formula	space group	system	theory	remark	result
AlCuPd2	P4mm, tetragonal	-	ML-r2SCAN	-	elastic constant C66 81.3 GPa
F7H11ClN2O2S	P-1	-	ML-r2SCAN+rVV10 shifted to the HSE06 gap	-	long-wavelength Δn 0.081
BrMnSbSe2	C2/m, monoclinic	-	ML-r2SCAN+rVV10 and PBEsol+U	-	optical polarizability 22.3 Å³ per formula unit
AsSe2Ti2	R-3m, rhombohedral	-	ML-r2SCAN	-	imaginary part of the interband dielectric function at 1.5 eV 12.1
AlGaTe3	Cc, monoclinic	-	ML-r2SCAN+rVV10 shifted to the HSE06 gap	-	direct absorption onset at α = 1 μm⁻¹ 1.86 eV
Al2Au13GeY6	I-4m2, tetragonal	-	ML-r2SCAN	-	imaginary part of the interband dielectric function at 0.5 eV 78
Ac2AlMnO6	C2/m, monoclinic	-	ML-r2SCAN+U shifted to the HSE06 gap	-	direct absorption onset at α = 10 μm⁻¹ 4.05 eV
AgAlGeSe4	I-4, tetragonal	-	ML-r2SCAN+rVV10 and r2SCAN	-	highest transverse thin-film piezoelectric coefficient e_31,f 0.177 C m⁻²
Cu2La2O5	Pna21, orthorhombic	-	ML-r2SCAN and HSE06	-	maximum longitudinal piezoelectric voltage coefficient 4 mV m/N
HgBa2Se3	Cc	-	ML-r2SCAN	-	lattice vibrational free energy at 50 K 15.6 meV per atom
Al5Cu2La	Immm, orthorhombic	-	ML-r2SCAN	-	Poisson ratio (ν) 0.220
SrGaAl3	P-3	-	ML-r2SCAN	-	lowest plasmon energy ħω_pl 12.8 eV
lanthanum cobaltate (LaCoO3)	R3c, rhombohedral	-	ML-r2SCAN shifted to the HSE06 gap + SOC	-	Abbe number V_d 7.5
silver aluminum disulfide (AgAlS2)	I-42d, tetragonal	vacancy on the Ag sublattice, Δμ at the growth limit of lowest defect ΔH_f	ML-r2SCAN+rVV10 with HSE06 band edges	further charges may be stable	E_form at the VBM (q = 0) 1.14 eV
CaGe5Mg4	P4/mmm, tetragonal	-	ML-r2SCAN	-	bulk modulus B 58 GPa
MgRh4Sb6	I-42m, tetragonal	-	ML-r2SCAN	-	elastic constant C44 44.4 GPa
HgMgPt	Cmcm, orthorhombic	-	ML-r2SCAN	-	resistivity–mean free path product along the worst axis 17.7 ×10⁻¹⁶ Ω m²
CaIn5Ni2	Immm, orthorhombic	-	ML-r2SCAN	-	solar absorptance of an opaque sample 37.3 %
Bi4STe5	Cm, monoclinic	-	ML-r2SCAN+rVV10	-	SOC-corrected cohesive energy 2.40 eV per atom
CaP6Y5	C2/m, monoclinic	-	ML-r2SCAN	-	R(650 nm) 32.4 %
Hf2Nb5Co2TcNi9	Amm2	-	ML-r2SCAN	-	minimum unscreened plasma frequency 1.89 eV
Al2BaSn10	Fmmm, orthorhombic	-	ML-r2SCAN	-	imaginary part of the interband dielectric function at 1 eV 71
Ni2Se3Ta	P21/m, monoclinic	-	ML-r2SCAN	-	mean-field estimate of the ordering temperature 164 K
TaRu2Zn	Fm-3m	-	ML-r2SCAN	-	N(E_F) 0.85 per eV per atom
Na6O6W	R-3, rhombohedral	-	ML-r2SCAN	-	m_e* along c 1.57 m_0
CdCoCu2O4	Amm2, orthorhombic	-	ML-r2SCAN shifted to the HSE06 gap	-	direct absorption onset at α = 10 μm⁻¹ 2.67 eV
Cu3Zr	Pmmn, orthorhombic	-	ML-r2SCAN	-	R(550 nm) 50.6 %
BiCa2CoSb	Cmc21, orthorhombic	-	ML-r2SCAN+rVV10	-	lattice vibrational free energy at 100 K 17.6 meV per atom
As4In2MgSn	I-42m, tetragonal	Mg-site Ta	ML-r2SCAN+rVV10, against HSE06's band edges	-	deepest defect level measured from the nearest band edge 0.221 eV
CsGeO2SeTl	C2/m, monoclinic	-	ML-r2SCAN + SOC	-	energy separation of the spin-split conduction bands 0.0 meV
Hg2Pt7U	C2/m, monoclinic	-	ML-r2SCAN	-	400–700 nm absorption cross section per volume of a sphere in water in the small-particle limit 12.6 μm²/μm³
IrRu2W	Amm2, orthorhombic	-	ML-r2SCAN	-	V/N 14.1 A^3/atom